| compound | method | remark | modulus of elasticity [GPa] |
|---|---|---|---|
| melt-quenched amorphous La0.45Hf0.36Ta0.19O1.87 | ML-r²SCAN+rVV10 | a learned potential made the glass | 101 |
| melt-quenched amorphous HfAlOxNy (Hf:Al = 81:19, O:N = 50:50) | ML-r²SCAN+rVV10 | a learned potential made the glass | 168 |
| melt-quenched amorphous B0.63C0.37 (mass density 2.670 g cm⁻³) | ML-r²SCAN+rVV10 | a learned potential made the glass | 425 |
| amorphous Zr72P10B10Al8 oxide | ML-r²SCAN+rVV10 | a learned potential made the glass | 119 |